Estimates, from a fitted model

# ML-estimated refractive index; ML-estimated formation enthalpy [eV atom⁻¹]; ML-estimated volume per atom V₀ [Å³]; ML-estimated bulk modulus [GPa]; ML-estimated forbidden gap [eV]
SnAs6Se11: 3.82, -0.18, 26, 25.4, 1.34
KAg(CO)₂: 1.80, -0.82, 16.3, 29.6, 3.08
Nd₂NiTiO₆: 2.25, -3.17, 11.9, 168, 2.45
CdSi2F6: 1.50, -2.79, 16.4, 16.8, 5.78
N₂F₁₂ZnI₄O₂: 1.66, -1.19, 17.3, 13.9, 3.03
ErH₇CS₂NO₈: 1.60, -1.37, 10.2, 31.1, 5.81
Rb₃Na₄CoW₃O₁₄: 1.75, -2.18, 15.7, 50.0, 2.78
Cs2BeF4: 1.43, -3.32, 19.8, 22.4, 9.55
NaGaSe₂: 2.37, -1.02, 24, 30.9, 2.93
BaTb₂CuO₅: 2.15, -3.06, 13.9, 133, 2.12
Nd₀.₁Sm₁.₉SeCl₄ [C2/c, monoclinic]: 2.13, -2.52, 25, 47.3, 3.54
Sr₃NaVO₆ [R3̄c, rhombohedral]: 1.91, -2.92, 14.4, 80, 3.11
Fe₀.₂B₁.₈O₃: 1.65, -2.57, 9.9, 89, 3.64
Na₂MgSe₂O₁₄H₁₂: 1.51, -1.28, 10.1, 29.9, 5.58
Mg₁₀Ti₃S₁₄F₄: 2.34, -1.98, 17.6, 68, 2.15
Ba3Ca3B2C6S21: 2.13, -0.98, 22, 29.7, 3.42
(PH₄)₂SnCl₆: 1.74, -0.56, 17.5, 9.7, 4.31
NCs₄N₃: 2.04, -0.19, 31, 13.6, 1.42
Er₂Ni₂O₅: 2.13, -2.71, 11.3, 167, 2.87
Co₆Te₃PbO₁₅: 2.19, -1.30, 11.5, 147, 2.39
Rb₀.₇Tl₀.₃Zn₂CdB₂O₆F: 1.73, -2.19, 13.2, 75, 3.34
Na₂Ni₂(TeO₄)₃: 1.88, -1.39, 11.8, 93, 2.69
SrTaGa₂Cl₁₃: 1.75, -1.66, 28, 12.7, 3.69
MgAs2F12: 1.34, -2.54, 13.5, 16.0, 7.83
Yb₂.₂Er₀.₈Al₅O₁₂: 1.84, -3.63, 10.6, 187, 4.01
Sc₃Al₅O₁₂: 1.86, -3.64, 9.9, 201, 6.19
SmSeF: 2.48, -3.14, 19.3, 91, 2.24
Sr₂InBO₅: 1.80, -2.79, 13.8, 99, 4.15
Li₂Nd₂ReIr₂O₁₀: 2.28, -2.21, 11.7, 141, 0.77
Ca₂H₄S₁₀V₂Zn: 2.42, -0.98, 18.3, 37.2, 1.67
K2Mg2Cr3S12: 2.42, -0.95, 23, 22.2, 1.56
Ca₃Y₂Pb₃O₁₂: 2.11, -2.50, 13.8, 132, 2.69